Estimates from a network trained on simulations for known or invented materials (not simulated directly)

monoclinic Ir₂₇Ni₉Co₈Ga₃Zn (Cm) by ML-DFT (r2SCAN) => (ρλ)_max (worst transport axis) 25.4 ×10⁻¹⁶ Ω m²
orthorhombic Zn₃Ca₂As (Fmmm) by ML-DFT (r2SCAN) => (ρλ)_max (worst transport axis) 54 ×10⁻¹⁶ Ω m²
monoclinic TaHfC (C2/m) by ML-DFT (r2SCAN) => (ρλ)_max (worst transport axis) 21.3 ×10⁻¹⁶ Ω m²
orthorhombic Zn₂RhY (Cmcm) by ML-DFT (r2SCAN) => (ρλ)_max (worst transport axis) 22.1 ×10⁻¹⁶ Ω m²
orthorhombic IrTa₃B₃ (Cmcm) by ML-DFT (r2SCAN) => (ρλ)_max (worst transport axis) 21.9 ×10⁻¹⁶ Ω m²
tetragonal Cu₃CoSc₄ (P4/mmm) by ML-DFT (r2SCAN) => (ρλ)_max (worst transport axis) 14.5 ×10⁻¹⁶ Ω m²
tetragonal Ir₅Al₄Zr (P4/mmm) by ML-DFT (r2SCAN) => (ρλ)_max (worst transport axis) 18.4 ×10⁻¹⁶ Ω m²
hexagonal Ru₁₂Ge₂Mg₇ (P-6) by ML-DFT (r2SCAN) => (ρλ)_max (worst transport axis) 47.6 ×10⁻¹⁶ Ω m²
orthorhombic InMo₄Sr₂As₃ (Imm2) by ML-DFT (r2SCAN) => (ρλ)_max (worst transport axis) 111 ×10⁻¹⁶ Ω m²
rhombohedral Fe₃CrTa₂ (R-3m) by ML-DFT (r2SCAN) => (ρλ)_max (worst transport axis) 18.0 ×10⁻¹⁶ Ω m²
trigonal Zn₃PdY₃ (P-3m1) by ML-DFT (r2SCAN) => (ρλ)_max (worst transport axis) 27.4 ×10⁻¹⁶ Ω m²
tetragonal PdNi₂Ba₂ (P4/mbm) by ML-DFT (r2SCAN) => (ρλ)_max (worst transport axis) 58 ×10⁻¹⁶ Ω m²